A fitted model's guesses for real and hypothetical materials (not first-principles results):

When orthorhombic perovskite-type LaScO$_3$(100) with a Cu$_3$Au(111) overlayer is calculated with ML-r2SCAN+rVV10 with HSE06 band edges, the n-SBH is 2.62 eV. When TiAl(101) on BaO-ended BaSnO3(001) (cubic perovskite structure) is calculated with ML-r2SCAN+rVV10 with HSE06 band edges, the n-SBH is -0.71 eV. We ran ML-r2SCAN+rVV10 with HSE06 band edges on zircon-type ScPO$_4$(100) with an Ag(001) overlayer and found that its n-SBH is 1.83 eV. We ran ML-r2SCAN+rVV10 with HSE06 band edges on GeO$_2$(100) (rutile type) with a Pd(111) overlayer and found that its n-SBH is 0.00 eV. We ran ML-r2SCAN+rVV10 with HSE06 band edges on In$_2$O$_3$(110) (bixbyite type) with a Tl(0001) overlayer and found that its n-SBH is -0.12 eV. When lithium niobate-type LiNbO$_3$(11−20) with an Au(001) overlayer is calculated with ML-r2SCAN+rVV10 with HSE06 band edges, the n-SBH is 1.15 eV. We ran ML-r2SCAN+rVV10 with HSE06 band edges on wurtzite-type AlN(11−20) with a V(110) overlayer and found that its n-SBH is 2.45 eV. We ran ML-r2SCAN+rVV10 with HSE06 band edges on wurtzite-type ZnO(10−10) with a Ta(110) overlayer and found that its n-SBH is -0.27 eV. When wolframite-type InTaO$_4$(010) with a Re(0001) overlayer is calculated with ML-r2SCAN+rVV10 with HSE06 band edges, the n-SBH is 1.56 eV. When Zr-terminated orthorhombic perovskite-type SrZrO$_3$(010) with a Nb(110) overlayer is calculated with ML-r2SCAN+rVV10 with HSE06 band edges, the n-SBH is 1.31 eV. We ran ML-r2SCAN+rVV10 with HSE06 band edges on K(110) on BaO-ended BaZrO3(001) (cubic perovskite structure) and found that its n-SBH is 0.77 eV. When zircon-type ScPO$_4$(100) with a Na(110) overlayer is calculated with ML-r2SCAN+rVV10 with HSE06 band edges, the n-SBH is 1.06 eV. When B-type pentoxide-type Nb$_2$O$_5$(111) with a Tl(0001) overlayer is calculated with ML-r2SCAN+rVV10 with HSE06 band edges, the n-SBH is 0.50 eV. When X2 oxyorthosilicate-type Y$_2$SiO$_5$(−111) with a Nb(110) overlayer is calculated with ML-r2SCAN+rVV10 with HSE06 band edges, the n-SBH is 2.20 eV. When Tl(0001) on BN(110) (zinc blende structure) is calculated with ML-r2SCAN+rVV10 with HSE06 band edges, the n-SBH is 1.74 eV. When Ca-terminated orthorhombic perovskite-type CaZrO$_3$(010) with a Ni(111) overlayer is calculated with ML-r2SCAN+rVV10 with HSE06 band edges, the n-SBH is 2.15 eV. When Ni(001) on NaTaO3(120) (orthorhombic perovskite structure) is calculated with ML-r2SCAN+rVV10 with HSE06 band edges, the n-SBH is 0.36 eV. When spinel-type ZnGa$_2$O$_4$(001) with a V(110) overlayer is calculated with ML-r2SCAN+rVV10 with HSE06 band edges, the n-SBH is 0.28 eV. We ran ML-r2SCAN+rVV10 with HSE06 band edges on Sn-terminated orthorhombic perovskite-type SrSnO$_3$(010) with a RuAl(110) overlayer and found that its n-SBH is 0.66 eV. When lithium niobate-type LiNbO$_3$(11−20) with a Fe(110) overlayer is calculated with ML-r2SCAN+rVV10 with HSE06 band edges, the n-SBH is 0.94 eV. We ran ML-r2SCAN+rVV10 with HSE06 band edges on scheelite-type HfGeO$_4$(112) with a Pd(111) overlayer and found that its n-SBH is 3.34 eV. When wolframite-type MgWO$_4$(−111) with a V(110) overlayer is calculated with ML-r2SCAN+rVV10 with HSE06 band edges, the n-SBH is 0.72 eV. When antifluorite-type Li$_2$O(111) with a CuPd(110) overlayer is calculated with ML-r2SCAN+rVV10 with HSE06 band edges, the n-SBH is 4.92 eV. We ran ML-r2SCAN+rVV10 with HSE06 band edges on zircon-type HfSiO$_4$(100) with a TiN(001) overlayer and found that its n-SBH is 1.71 eV.